Machine-learning estimates, not calculations

{"compound": "monoclinic ZrO2", "space_group": "P21/c", "system": "Se-on-O substitution paired with the O_i defect at nearest-neighbour distance", "method": "estimated HSE06", "fixed-charge binding energy for Se_O(0) + O_i(-2) → Se_O–O_i(-2) [eV]": 0.42}